Neural-network predictions

Formula; Symmetry; System; Method; Remark; Result
La₂PtAs₂; P6₃/mmc, hexagonal; (11-24) surface; ML-r2SCAN; -; E_ads(O) from r2SCAN -1.67 eV
ZrO₂(210) (polar orthorhombic hafnia structure)–Li(110) interface; -; -; ML-r2SCAN+rVV10; this method failed a lab check; work of separation W_sep 1.46 J/m2